Compound  Theory  Remark  Result
Cd0.9375Mg0.0625S0.125Te0.875/CdTe0.625Se0.375, (001) orientation, at the in-plane lattice constant of CdTe  ML-HSE06 + SOC  this method failed a lab check  conduction band offset of CdSe0.375Te0.625 with respect to Cd0.9375Mg0.0625S0.125Te0.875 -0.21 eV
Al0.3125Ga0.6875As0.4375Sb0.5625/In0.375Al0.625As0.875P0.125, (001) orientation, at the in-plane lattice constant of GaAs  ML-HSE06 + SOC  this method failed a lab check  conduction band offset of In0.375Al0.625As0.875P0.125 with respect to Al0.3125Ga0.6875As0.4375Sb0.5625 -0.10 eV
CdTe0.25S0.75/ZnTe0.75S0.25, (110) orientation, at the in-plane lattice constant of GaSb  ML-HSE06 + SOC  this method failed a lab check  conduction band offset of ZnS0.25Te0.75 with respect to CdS0.75Te0.25 0.69 eV
Al0.1875In0.8125P/Ga0.9375Al0.0625Sb, (001) orientation, at the in-plane lattice constant of InP  ML-HSE06 + SOC  this method failed a lab check  conduction band offset of Al0.0625Ga0.9375Sb with respect to In0.8125Al0.1875P 0.31 eV
Mg0.3125Hg0.6875Te/Cd0.75Hg0.25Te, (001) orientation, at the in-plane lattice constant of Zn0.375Cd0.625Te  ML-HSE06 + SOC  this method failed a lab check  conduction band offset of Hg0.25Cd0.75Te with respect to Hg0.6875Mg0.3125Te 0.22 eV
Al0.0625Ga0.9375As0.5625Sb0.4375/In0.3125Ga0.6875As0.75Sb0.25, (001) orientation, at the in-plane lattice constant of GaSb  ML-HSE06 + SOC  this method failed a lab check  conduction band offset of In0.3125Ga0.6875As0.75Sb0.25 with respect to Al0.0625Ga0.9375As0.5625Sb0.4375 -0.26 eV
Ga0.25Al0.75P/AlP, (001) orientation, at the in-plane lattice constant of GaAs0.875P0.125  ML-HSE06 + SOC  this method failed a lab check  conduction band offset of AlP with respect to Al0.75Ga0.25P -0.12 eV
Si0.28125Ge0.71875/Si0.46875Ge0.5Sn0.03125 on Zn0.375Cd0.625Se(001)  ML-HSE06 + SOC  this method failed a lab check  conduction band offset of Si0.46875Ge0.5Sn0.03125 with respect to Si0.28125Ge0.71875 -0.06 eV